The numbers that follow are not calculations or measurements: all are machine-learned estimates of what the specified method would give. Some random noise has been added.

Within surrogate r²SCAN, the segregation energy (dopant energy at the best interface site minus that inside the semiconductor) for the B_i defect sitting between the ScRh₃ film and the Si(110) surface (remark: an idealized interface) comes to about -3.3 eV.
Our surrogate r²SCAN estimate of the segregation energy per atom (most stable interface position minus a position inside the semiconductor) for the Ru_i defect at the plane of contact between NbGe₂ and Si(111) (remark: an idealized interface) is -2.2 eV.
If surrogate r²SCAN is used for the Na interstitial located at the SiGe(110)/Ta (bcc) boundary (remark: an idealized interface), the resulting segregation energy (dopant energy at the best interface site minus that inside the semiconductor) is about -1.3 eV.
For a system consisting of Ag at an interstitial site at the plane of contact between TiSi₂ and Ge(001) (remark: an idealized interface), the surrogate r²SCAN segregation energy (negative when the best interface site is more stable than a site inside the semiconductor) is -2.1 eV.
For an extra Pd atom between lattice sites at the plane of contact between YSi and Ge(110) (remark: an idealized interface), the bulk-to-interface transfer energy (dopant energy at the best interface site minus that in the semiconductor) expected from surrogate r²SCAN is about -2.7 eV.
In the case of S at an interstitial site sitting between the amorphous Hf₀.₅Zr₀.₅O₁.₄₅N₀.₃₆ film and the Si(001) surface (remark: an idealized interface; a learned potential made the glass), the solute segregation energy (energy with the dopant at its preferred interface site less that with it in the semiconductor) from surrogate r²SCAN is about -2.4 eV.
Applied to a single B atom replacing Si placed at the NbGe₂-on-Si(110) interface (remark: an idealized interface), surrogate r²SCAN gives the segregation energy (best interface site versus semiconductor bulk, negative values favour pile-up) as -1.2 eV.
The table lists the surrogate r²SCAN solute segregation energy (energy with the dopant at its preferred interface site less that with it in the semiconductor) for the Ru_i defect at the Hf₅Ga₃ (relaxed from COD 1523286)/Si(001) interface (remark: an idealized interface) as -2.2 eV.
